Predictions of a model fitted to DFT for known or invented materials (not calculations).

| Formula | Symmetry | System | Functional | Remark | Change in total magnetic moment [μB] |
|---|---|---|---|---|---|
| WRu₇ | P6̄m2 | neutral missing W atom (V_W), W-rich | ML-DFT (r2SCAN) | - | 0.00 |
| CaDy₂O₄ | Pnma | neutral missing Ca atom (V_Ca), Ca-rich | ML-DFT (r2SCAN) | 4f moments left out | 0.02 |
| SrEr₄Mg₂Al₂S₁₂ | P3̄ | neutral missing Sr atom (V_Sr), Sr-rich | ML-DFT (r2SCAN) | 4f moments left out | -0.01 |
| FeNi₂Se | Pnma | neutral missing Ni atom (V_Ni), Ni-rich | ML-DFT (r2SCAN) | - | -0.03 |
| LuNiO₂ | I4₁/amd | neutral missing O atom (V_O), O-rich | ML-r2SCAN+U | - | 0.02 |
| bismuth tantalate (BiTaO₄) | P2/c | neutral missing Bi atom (V_Bi), Bi-rich | ML-DFT (r2SCAN) | - | 0.99 |
| Bi2Ce3O8 | P63mc | neutral O vacancy, O-rich | ML-r2SCAN+U | - | 0.06 |
| Cu2ZrAl | Fm-3m | neutral Zr vacancy, Zr-rich | ML-DFT (r2SCAN) | - | 0.00 |